Rough figures, taken from calculations and perturbed at random.

Question: For substitutional Li on the Ga site adjacent to substitutional S on the O site in beta-Ga2O3 (remark: Li_Ga–S_O(+6) may not be converged; S_O(+4) may not be converged; the host may rearrange around S_O(+4)), what is the binding energy for Fermi level at the host's own trapped hole's level (positive = bound) in approximate DFT-HSE06? Answer: about 6.45 eV.
Note on substitutional Ti on the Hf site adjacent to a missing Hf atom in HfO2 (Pca21) (remark: Ti_Hf–v_Hf(-5) may not be converged; Ti_Hf–v_Hf can rearrange into a lower defect; v_Hf(-4) may not be converged; v_Hf can rearrange into a lower defect): binding energy for Ti(Hf)⁻ + v(Hf)⁴⁻ -> (Ti(Hf)-v(Hf))⁵⁻ (positive = bound) with approximate PBE0 is about -0.20 eV.
Based on approximate DFT-HSE06, the binding energy for E_F at the CBM (positive = bound) for substitutional Al on the Si site adjacent to substitutional Al on the Si site in 4H-SiC is estimated at about -0.3 eV.
System: substitutional Al on the Y site adjacent to substitutional Ge on the Y site in cubic Y2O3; functional: approximate DFT-HSE06; binding energy for Al(Y)⁰ + Ge(Y)⁺ -> (Al(Y)-Ge(Y))⁺ (positive = bound): 1.0 eV.
When substitutional F on the O site adjacent to substitutional La on the Hf site in monoclinic HfO2 (P21/c) is treated with approximate PBE0, the binding energy for F(O)⁻ + La(Hf)⁻ -> (F(O)-La(Hf))²⁻ (positive = bound) is about 0.47 eV.
Density functional theory with approximate PBE0 puts the binding energy for Al(Zn)⁺ + N(O)⁰ -> (Al(Zn)-N(O))⁺ (positive = bound) for Al on Zn's site next to N on O's site in InGaZnO4 (P2/m, an ordered alloy) at 0.0 eV.
As for substitutional Ga on the Al site adjacent to substitutional Ga on the Al site in corundum (Al2O3), the binding energy for Ga(Al)⁰ + Ga(Al)⁰ -> (Ga(Al)-Ga(Al))⁰ (positive = bound) with approximate DFT-HSE06 comes out at about -0.1 eV.
The binding energy for Hf(Al)⁺ + O(N)⁺ -> (Hf(Al)-O(N))²⁺ (positive = bound) that approximate PBE0 assigns to substitutional Hf on the Al site adjacent to substitutional O on the N site in wurtzite AlN (P63mc) is -0.70 eV.
Next is substitutional F on the N site adjacent to substitutional O on the N site in wurtzite GaN (P63mc), where approximate DFT-HSE06 puts the binding energy for E_F at the CBM (positive = bound) at about 0.27 eV.
The short answer is that the approximate DFT-HSE06 binding energy for E_F at midgap (positive = bound) for a Ge substitutional adjacent to a P substitutional in C (Fd-3m) is -1.6 eV.
As for Ti on In's site next to a vacancy of In in bixbyite In2O3 (Ia-3) (remark: the host may rearrange around Ti_In–v_In(+2); the host may rearrange around v_In(+1)), the binding energy for Ti(In)⁺ + v(In)⁺ -> (Ti(In)-v(In))²⁺ (positive = bound) with approximate DFT-r2SCAN comes out at about 0.35 eV.
The entry for Zr on Si's site next to interstitial Cu in alpha-quartz SiO2 (P3221) records the approximate PBE0 binding energy for Zr(Si)⁰ + Cu(i)⁺ -> (Zr(Si)-Cu(i))⁺ (positive = bound) as about 0.8 eV.
For F on O's site next to a vacancy of Hf in HfZrO4 (Pc, an ordered alloy) (remark: F_O–v_Hf can rearrange into a lower defect; v_Hf can rearrange into a lower defect), we find the approximate PBE0 binding energy for F(O)⁺ + v(Hf)⁴⁻ -> (F(O)-v(Hf))³⁻ (positive = bound) to be 2.23 eV.
Applied to Cl on C's site next to P on C's site in 4H-SiC (P63mc), approximate DFT-HSE06 gives the binding energy for Cl(C)⁻ + P(C)⁺ -> (Cl(C)-P(C))⁰ (positive = bound) as about 0.72 eV.
For a system consisting of substitutional Be on the Si site adjacent to substitutional O on the C site in 4H-SiC, the approximate DFT-HSE06 binding energy for Be(Si)²⁻ + O(C)²⁺ -> (Be(Si)-O(C))⁰ (positive = bound) is 3.31 eV.
Note on Cl on O's site next to Ga on Zn's site in wurtzite ZnO (P63mc): binding energy for Cl(O)⁺ + Ga(Zn)⁺ -> (Cl(O)-Ga(Zn))²⁺ (positive = bound) with approximate DFT-HSE06 is -1.08 eV.
